# Properties predicted by machine learning for real and hypothetical materials (not simulated directly)

- K4ZrS4 (101) surface in P-1, no. 2, from the bulk band edges: ML-r2SCAN+rVV10 ionization potential 4.42 eV
- Ba2Ga3Sn in Cm, no. 8: ML-r2SCAN meta-GGA formation energy -0.58 eV/atom
- NaCl-type gadolinium bismuthide: ML-r2SCAN+rVV10 ħω_p 1.90 eV
- In0.3125Al0.6875As0.5Sb0.5/In0.0625Al0.375Ga0.5625As0.125P0.875 heterojunction, strained to InP (001): ML-HSE06 + spin-orbit coupling (remark: this method failed a lab check) valence band step from In0.0625Al0.375Ga0.5625As0.125P0.875 to In0.3125Al0.6875As0.5Sb0.5 0.46 eV